Surrogate-model predictions

## c-In₂O₃, (P(In) + Coᵢ) complex
ML-predicted HSE06 results
binding energy (positive if they attract) (P_In(+2) + Co_i(+1) → P_In–Co_i(+3)): -0.1 eV

## 2H-WS2 in P63/mmc, Ge on W's site next to Hf on W's site
ML-predicted HSE06 results
remark: shallow levels aren't counted
transition level above valence band (-2/-3): 1.28 eV